Learned estimates of DFT results for possibly hypothetical materials

| Formula | Symmetry | Functional | Result |
|---|---|---|---|
| Hg2Ge2Se3S | R3, rhombohedral | ML-DFT-r2SCAN | hole effective mass m_p* 0.65 m_e |
| U3PdO10 | P-1, triclinic | ML-DFT-r2SCAN | average electron effective mass 10.1 m_e |
| (116) AlBaZr surface | I4_1/amd, tetragonal | ML-r²SCAN+rVV10 | work function Φ 2.76 eV |
| CBTS | Ama2, orthorhombic | ML-DFT-HSE06 | predicted energy gap 2.02 eV |